Estimated by a model fitted to DFT

- 4H-SiC (P63mc), Bi on Si's site next to N on C's site: ML-predicted hybrid DFT (HSE06) (remark: shallow levels aren't counted) (2+/0) defect level below the bottom of the conduction band 1.64 eV